{"formula": "NpSnS₄", "sg": "C2/m", "xc": "ML-hybrid DFT (HSE06)", "predicted E_g (direct) [eV]": 1.3}
{"formula": "Ni₃Se₂(101̄1) (R32) on a BaSrTi₂O₆(110) (I4mm) [perovskite (100)] substrate", "xc": "ML-r2SCAN+rVV10 with HSE06 band edges", "remark": "this method failed a lab check", "p-type Schottky barrier [eV]": 2.7}
{"formula": "HoOCl", "sg": "P4/nmm", "case": "at 300 K", "xc": "ML-DFT (r2SCAN)", "lattice thermal conductivity including grain-boundary scattering (100 nm grains) [W m-1 K-1]": 4.1}
{"formula": "amorphous 57.6HfO₂·29.4SiO₂·13Nb₂O₅", "xc": "ML-r2SCAN+rVV10", "remark": "a learned potential made the glass", "⟨CN_cation⟩": 5.5}
{"formula": "Sm₃Cu₂Ir₃", "sg": "Cmcm", "xc": "ML-DFT (r2SCAN)", "mass density [g/cm3]": 12}
{"formula": "Cs₁₃Ca₆Ce₂Cl₃₃", "sg": "I4₁/acd", "xc": "ML-r2SCAN+rVV10", "hydrostatic pressure coefficient of the energy gap [meV/GPa]": 11}
{"formula": "Cu₄Zr₃SiO₁₂", "sg": "Pmm2", "xc": "ML-r2SCAN+rVV10", "bulk modulus (K) [GPa]": 139}
{"formula": "YCaSi₂", "sg": "Pmc2₁", "xc": "ML-DFT (r2SCAN)", "solar absorptance of an opaque sample [%]": 56}
{"formula": "a-Si₀.₇₆B₀.₂₄O₀.₇₇N₀.₇₄", "xc": "ML-r2SCAN with HSE06's shift", "remark": "a learned potential made the glass; this method failed a lab check", "refractive index (633 nm)": 1.73}
{"formula": "Cs₃Ti₂Br₉", "sg": "Cmc2₁", "xc": "ML-r2SCAN+U+rVV10", "m*_DOS (electrons) [m_0]": 6}
{"formula": "BaAg2GeF8", "sg": "P2/m", "case": "(101) surface, from the bulk band edges", "xc": "ML-DFT (r2SCAN)", "EA [eV]": 3.9}
{"formula": "Cu6TiGeSe8", "sg": "F-43m", "xc": "ML-DFT (r2SCAN)", "F_vib(50 K) [meV atom⁻¹]": 27}